Machine-learning estimates, not calculations

CsCl-type HoHg(110) on top of rock-salt HgPo(100) was studied in ML-estimated r2SCAN+rVV10, where its work of separation equals 1.8 J/m².
Within ML-estimated r2SCAN+rVV10, R-3m PtCoO2(0001) on P63/mmc Tm(10-11) is found to have a work of separation of 6.47 J/m².
Within ML-estimated r2SCAN+rVV10, C49 ZrSi<sub>2</sub>(021) on top of tetragonal Hf<sub>2</sub>Si(211) is found to have a work of separation of 3.31 J/m².
Ni(111)/HfGeO<sub>4</sub>(112) was studied in ML-estimated r2SCAN+rVV10 (remark: this method failed a lab check: a work of adhesion's change between two substrates), where its work of separation equals 2.01 J/m².
I4/mmm WSi2(101) on Ia-3 Gd2O3(110) was studied in ML-estimated r2SCAN+rVV10 (remark: this method failed a lab check: work of separation), where its work of separation equals 1.47 J/m².
I4/mcm Ta2Ni(101) on P-3m1 BaMg2P2(0001) was studied in ML-estimated r2SCAN+rVV10 (remark: this method failed a lab check: work of separation), where its work of separation equals 2.99 J/m².
hexagonal Ru<sub>2</sub>B<sub>3</sub>(10-12) on top of orthorhombic Y<sub>3</sub>Ge<sub>5</sub>(010) was studied in ML-estimated r2SCAN+rVV10, where its work of separation equals 3.37 J/m².
cubic ScAl<sub>3</sub>(110) on top of hexagonal SrAg<sub>5</sub>(0001) was studied in ML-estimated r2SCAN+rVV10, where its work of separation equals 1.97 J/m².
trigonal Ni<sub>2</sub>In<sub>3</sub>(10-10) on top of hexagonal AlB<sub>2</sub>(0001) was studied in ML-estimated r2SCAN+rVV10, where its work of separation equals 2.78 J/m².
CsCl-type YbIn(100) on top of bcc Cs(100) was studied in ML-estimated r2SCAN+rVV10, where its work of separation equals 0.89 J/m².
Within ML-estimated r2SCAN+rVV10, orthorhombic LaRh(010) on top of perovskite CaSnO<sub>3</sub>(010) (remark: this method failed a lab check: work of separation) is found to have a work of separation of 3.24 J/m².
bct Pa(101) on top of hexagonal ZnO(11-20) was studied in ML-estimated r2SCAN+rVV10 (remark: this method failed a lab check: work of separation), where its work of separation equals 3.41 J/m².
Within ML-estimated r2SCAN+rVV10, hexagonal Dy(10-10) on top of cubic KMgF<sub>3</sub>(100) (remark: this method failed a lab check: work of separation) is found to have a work of separation of 0.88 J/m².
rhombohedral Bi<sub>3</sub>Se<sub>4</sub>(0001) on top of cubic Sc<sub>3</sub>InN(100) was studied in ML-estimated r2SCAN+rVV10, where its work of separation equals 2.67 J/m².
hexagonal Zr<sub>5</sub>Al<sub>3</sub>C(10-10) on top of hexagonal Ti(10-11) was studied in ML-estimated r2SCAN+rVV10, where its work of separation equals 3.76 J/m².
Pnma PdGe(101) on Pm-3m FeNi3(100) was studied in ML-estimated r2SCAN+rVV10, where its work of separation equals 3.87 J/m².
cubic LuS(100) on top of tetragonal Sm<sub>2</sub>O<sub>2</sub>Te(101) was studied in ML-estimated r2SCAN+rVV10 (remark: this method failed a lab check: work of separation), where its work of separation equals 1.14 J/m².
Within ML-estimated r2SCAN+rVV10, rhombohedral HgIn(10-14) on top of rhombohedral Sb<sub>2</sub>Te<sub>2</sub>Se(0001) (remark: this method failed a lab check: work of separation) is found to have a work of separation of 0.49 J/m².
Within ML-estimated r2SCAN+rVV10, Pnma MgB4(001) on Pnma GdAlO3(110) is found to have a work of separation of 2.16 J/m².
Within ML-estimated r2SCAN+rVV10, hexagonal Ho(10-11) on top of orthorhombic Cr<sub>3</sub>C<sub>2</sub>(001) is found to have a work of separation of 3.75 J/m².
Within ML-estimated r2SCAN+rVV10, cubic YIr<sub>2</sub>(110) on top of tetragonal ZnGeP<sub>2</sub>(110) (remark: this method failed a lab check: work of separation) is found to have a work of separation of 3.23 J/m².